At the ML-DFT (r2SCAN) level, CaBi15Ti12O48 in P1 shows a m$_{e}$* of 4.9 m_0.

At the ML-hybrid DFT (HSE06) level, Si on Ga's site in Zn2GaPN4 in I-4 (remark: further charges may be stable) shows a (1+/0) defect level above the top of the valence band of 3.89 eV.